ML-r²SCAN+U+rVV10 predicts that trigonal PbSrMnCl6 (lead strontium manganese chloride) (space group P-31c) has an electron effective mass of 1.70 electron masses.

ML-r²SCAN+U predicts that monoclinic Cs2Mn(ClO4)2·6H2O (space group P21/c) has an electron effective mass of 6.5 electron masses.

ML-r²SCAN+U+rVV10 gives triclinic Cs4MnCdI8 (cesium manganese cadmium iodide) (space group P-1) an electron effective mass of 0.64 electron masses.

ML-r²SCAN gives cubic Cs2TlCrF6 (cesium thallium chromium fluoride) (space group Fm-3m) an electron effective mass of 5.6 electron masses.